Estimated by a model fitted to DFT

surrogate HSE predicts that Mo on Al's site next to interstitial F in alpha-Al2O3 (space group R-3c) (remark: shallow levels aren't counted) has a triple acceptor level (3−/2−) below E_c of 0.07 eV.
surrogate HSE gives the complex formed by In on the B site and Cu on the B site in cubic BN a binding energy for (Cu_B-In_B) (q = +1) from Cu_B (q = +1) + In_B (q = 0) (energy cost of separating the pair) of 0.49 eV.
ML-predicted HSE predicts that the Cu_Al–La_Al pair in aluminum arsenide (AlAs) has a binding energy for (Cu_Al-La_Al) (q = -2) from Cu_Al (q = -2) + La_Al (q = 0) (energy cost of separating the pair) of 0.11 eV.
ML-r²SCAN predicts that diffusion of interstitial Re in rhombohedral lanthanum aluminate (q = 0) has a migration barrier of 1.66 eV.
ML-predicted HSE predicts that the Cd_Hf–F_i pair in monoclinic hafnium oxide (space group No. 14) has a binding energy for (Cd_Hf-F_i) (q = 0) from Cd_Hf (q = 0) + F_i (q = 0) (energy cost of separating the pair) of 1.12 eV.
ML-estimated r²SCAN predicts that diffusion of interstitial Hf in α-quartz silica (q = +1) has a migration barrier of 1.01 eV.
ML-HSE predicts that the Fe_Si–Ge_Si pair in β-silicon nitride (space group No. 176) has a binding energy for Fermi energy at the valence band edge (energy cost of separating the pair) of 0 eV.
surrogate HSE predicts that the Ag_Zr–Na_i pair in m-zirconia (remark: shallow levels aren't counted) has an acceptor ionization energy (−/0) of 1.47 eV.
surrogate HSE gives the C_Sb–P_Sb pair in gallium antimonide (GaSb) a binding energy for Fermi energy at mid-gap (energy cost of separating the pair) of -0.16 eV.
surrogate r²SCAN predicts that vanadium migration by the vacancy mechanism in SiC (space group P63mc) (4H, on Si's site, paired with a vacancy of Si, charge +1) has a migration barrier of 5.4 eV.
ML-estimated HSE predicts that the S_Si–Cr_i pair in silicon (Si) has a binding energy for (S_Si-Cr_i) (q = +1) from S_Si (q = 0) + Cr_i (q = +1) (energy cost of separating the pair) of 1.23 eV.
ML-estimated HSE predicts that the Li_In–Sn_Ga pair in IGZO (InGaZnO4) (space group No. 10) (compositionally ordered alloy) has a binding energy for Fermi energy at mid-gap (energy cost of separating the pair) of 0.73 eV.
surrogate HSE predicts that Sr on Mg's site next to interstitial C in MgO (space group Fm-3m) has a binding energy for (Sr_Mg-C_i) (q = +1) from Sr_Mg (q = 0) + C_i (q = +1) (energy cost of separating the pair) of 0.25 eV.
surrogate HSE predicts that Si on Ga's site next to interstitial Cr in β-Ga2O3 (space group C2/m) (remark: shallow levels aren't counted) has a double donor level (+/2+) above E_v of 3.34 eV.
surrogate HSE gives the C_W–Li_i pair in 2H-tungsten disulfide a binding energy for (C_W-Li_i) (q = 0) from C_W (q = -1) + Li_i (q = +1) (energy cost of separating the pair) of 0.94 eV.
surrogate HSE gives Mg on C's site next to interstitial Li in C (space group Fd-3m) a binding energy for Fermi energy at the conduction band edge (energy cost of separating the pair) of 3.29 eV.
ML-predicted HSE predicts that the C_N–Ca_Ga pair in gallium nitride (GaN) has a binding energy for neutral defects (energy cost of separating the pair) of 0.76 eV.
estimated r²SCAN gives diffusion of interstitial Ru in gallium phosphide (GaP) (q = +2) a migration barrier of 1.32 eV.
ML-predicted HSE gives the Cd_Al–K_i pair in aluminum nitride (AlN) a binding energy for Fermi energy at the conduction band edge (energy cost of separating the pair) of 0.6 eV.
ML-estimated HSE predicts that the Ag_In–Hf_In pair in bixbyite indium oxide (remark: shallow levels aren't counted) has a double donor level (+/2+) above E_v of 0.2 eV.
ML-HSE gives the La_Hf–W_Zr pair in ordered Hf0.5Zr0.5O2 (space group No. 7) (compositionally ordered alloy) a binding energy for (La_Hf-W_Zr) (q = 0) from La_Hf (q = -1) + W_Zr (q = +1) (energy cost of separating the pair) of 0.43 eV.
ML-HSE predicts that the Ba_Ga–Sn_Ga pair in gallium arsenide (GaAs) has a binding energy for (Ba_Ga-Sn_Ga) (q = +2) from Ba_Ga (q = +1) + Sn_Ga (q = +1) (energy cost of separating the pair) of -0.1 eV.
ML-estimated HSE predicts that Zn on Ge's site next to a vacancy of Ge in diamond-cubic Ge (space group Fd-3m) has a binding energy for (Zn_Ge-V_Ge) (q = -2) from Zn_Ge (q = -2) + V_Ge (q = 0) (energy cost of separating the pair) of 0.99 eV.
ML-predicted HSE gives the Mg_Ti–Li_i pair in anatase titanium dioxide (remark: shallow levels aren't counted) a transition level (−/+) above E_v of 1.06 eV.